crystal  space group  functional  remark  highest-frequency Γ mode without LO–TO splitting [1/cm]
In2Se9Y4  P-3m1  ML-r2SCAN+rVV10  without LO-TO splitting  252